Learned estimates of DFT results for possibly hypothetical materials.

According to ML-r2SCAN+rVV10, O$_{17}$H$_{21}$N in P-1 has a VB1–VB2 splitting of 0.01 eV. According to ML-DFT-r2SCAN, KGa$_3$O$_2$F$_6$ in P-3m1 has a VB1–VB2 splitting of 0.00 eV. According to ML-r2SCAN+rVV10, BeZnSn$_2$As$_4$ in I-42m has a VB1–VB2 splitting of 0.00 eV. According to ML-DFT-r2SCAN, NbCr3Fe2O12 in Pmna has a VB1–VB2 splitting of 0.00 eV. At the ML-DFT-r2SCAN level, RbNaAt2F4 in I-42m shows a VB1–VB2 splitting of 0.01 eV. According to ML-r2SCAN+rVV10, SnHgRb<sub>2</sub>Te<sub>4</sub> in Pm, monoclinic has a VB1–VB2 splitting of 0.10 eV. At the ML-r2SCAN+rVV10 level, NaICl$_4$ in C2 shows a VB1–VB2 splitting of 0.22 eV. According to ML-DFT-r2SCAN, Hg2YSbO6 in R-3 has a VB1–VB2 splitting of 0.00 eV. At the ML-DFT-r2SCAN level, Mg$_3$P$_2$ in P4$_2$/nmc shows a VB1–VB2 splitting of 0.00 eV. According to ML-DFT-r2SCAN, BaVF$_7$ in P2$_1$/m has a VB1–VB2 splitting of 0.00 eV. According to ML-DFT-r2SCAN, CaYAlSiO$_6$ in Pc has a VB1–VB2 splitting of 0.00 eV. At the ML-r2SCAN+rVV10 level, C6H7Tl2NO9S in P-1 shows a VB1–VB2 splitting of 0.04 eV. At the ML-r2SCAN+rVV10 level, Ca$_5$PbSe$_6$ in C2/m shows a VB1–VB2 splitting of 0.34 eV. According to ML-DFT-r2SCAN, Ca$_7$VSiMo$_8$O$_{34}$ in P1 has a VB1–VB2 splitting of 0.47 eV. According to ML-r2SCAN+rVV10, LiIn(BrO$_3$)$_4$ in P2$_1$3 has a VB1–VB2 splitting of 0.00 eV. At the ML-DFT-r2SCAN level, RbLi2H3 in Cccm shows a VB1–VB2 splitting of 0.08 eV. At the ML-DFT-r2SCAN level, Li$_2$WO$_3$(TeO$_3$) in P2$_1$/c shows a VB1–VB2 splitting of 0.00 eV. At the ML-r2SCAN+rVV10 level, Na$_{12}$H$_{14}$N$_4$O$_4$Mg in C2/c shows a VB1–VB2 splitting of 0.00 eV. According to ML-r2SCAN+rVV10, K$_2$MgMn$_2$S$_4$ in C2/m has a VB1–VB2 splitting of 0.15 eV. According to ML-r2SCAN+rVV10, N$_{11}$H$_{20}$TlPd in P-1 has a VB1–VB2 splitting of 0.09 eV. At the ML-r2SCAN+rVV10 level, SrCa3Ag4As4 in I222 shows a VB1–VB2 splitting of 0.16 eV. At the ML-r2SCAN+rVV10 level, Cs$_2$K$_3$Rb$_6$TlCl$_{12}$ in C2/m shows a VB1–VB2 splitting of 0.97 eV. At the ML-r2SCAN+rVV10 level, PtC3N2H6S in P-1 shows a VB1–VB2 splitting of 0.38 eV. According to ML-r2SCAN+rVV10, RbNaMoS$_4$ in P3 has a VB1–VB2 splitting of 0.00 eV.